Neural-network predictions for possibly hypothetical materials (not first-principles results)

With ML-r2SCAN+rVV10, we obtain for Rh(111) on LaAlO3(11−20) (rhombohedral perovskite structure) (remark: this method failed a lab check) a work of separation of 1.49 J/m².

With ML-r2SCAN+rVV10, we obtain for the V (110)/Zr-terminated orthorhombic perovskite-type SrZrO3 (010) interface (remark: this method failed a lab check) a work of separation of 2.11 J/m².